# Learned estimates of DFT results for real and hypothetical materials

an ML model of a dielectric-dependent hybrid with spin–orbit coupling predicts that the β-Ga2O3/β-(In0.25Ga0.75)2O3 heterojunction, (010) orientation, at the in-plane lattice constant of β-Ga2O3 (remark: this method failed a lab check) has a valence band offset of β-Ga2O3 with respect to β-In0.5Ga1.5O3 of -0.05 eV.
ML-r²SCAN predicts that CoGa3/Si(110) has an interfacial energy γ of 0.83 J/m².
ML-r2SCAN+rVV10 predicts that Cd(BF4)I (C2/m) has an estimated electronic band gap of 3.06 eV.
ML-r2SCAN+rVV10 with HSE06 band edges predicts that monoclinic HfSe3(101) on a SiC(110) [F-43m] substrate has a valence band offset of HfSe3 with respect to SiC of 1.46 eV.
ML-r2SCAN with hybrid band edges gives amorphous Ga0.7Zr0.3O1.65 on GaN (remark: a learned potential made the glass; this method failed a lab check) an electron injection barrier of 0.91 eV.
ML-r²SCAN predicts that a solid solution of chromium in tantalum at a temperature of 550 K has a grain boundary segregation free energy of -0.62 eV.
ML-HSE06 predicts that a vacancy on the oxygen sublattice (V_O) in RbSb(PO4)2 (P-3) (remark: further charges may be stable) has a (0/-) defect level above the top of the valence band of 4.50 eV.
ML-r2SCAN with hybrid band edges predicts that the SiGe/a-Nb0.8Ta0.2O2.5 interface (remark: a learned potential made the glass; this method failed a lab check) has an electron injection barrier of 0.47 eV.